| crystal | symmetry | method | ΔHf [eV per atom] |
|---|---|---|---|
| Li3Ir2 | P6_3/mmc | ML-r²SCAN | -0.18 |
| Ge9H14ClNO6 | C2/c | ML-r2SCAN+rVV10 | -0.59 |
| Ba2GaAlTe5 | Cmc21 | ML-r2SCAN+rVV10 | -1.18 |
| TlCdAsO4 | C2/c | ML-r²SCAN | -1.35 |
| ZnAl3SiN5 | Cm | ML-r²SCAN | -1.31 |
| K2AuMn2(SeH)Se3 | Aem2 | ML-r²SCAN | -0.88 |
| Y3Ni6Si2 | Im-3m | ML-r²SCAN | -0.61 |
| RbNa2RhH6 | P-3m1 | ML-r2SCANh | -0.40 |
| SbAs | Pbam | ML-r²SCAN | 0.04 |
| Ba3Ga4NiPdAu8 | Fmm2 | ML-r²SCAN | -0.54 |
| Yb2Ga | C2/m | ML-r²SCAN | -0.45 |
| Ca2AlSnP | P2_1/m | ML-r²SCAN | -0.84 |
| Cs8K2Rb14Ba7SrCl40 | Cc | ML-r2SCAN+rVV10 | -2.50 |
| Zr3Ni2BiP8 | Pm-3n | ML-r²SCAN | -0.70 |
| La3Zn3In4AgSn2Rh5 | Pmmm | ML-r²SCAN | -0.60 |
| K3Rb3SnI8 | R-3m | ML-r2SCAN+rVV10 | -1.45 |